Formula  Symmetry  Functional  Absorption of a small sphere in water (700 to 1350 nm) [μm²/μm³]
PrCoGa  Pnma  ML-r²SCAN  4.9
HfTi24GaSn6Pt3  P4/nmm  ML-r²SCAN  4.5
MgZn2AcB  P4/mmm  ML-r²SCAN  6.3
Ca2Mo3As3  P-6m2  ML-r²SCAN  2.4
Pa3CuTi3Ge2  P-62m  ML-r²SCAN  3.9
skutterudite LaRu4Sb12  -  ML-r²SCAN  2.0
CaNiGe3  Pmm2  ML-r²SCAN  5.6
Sn2GdO3  Immm  ML-r²SCAN  5.7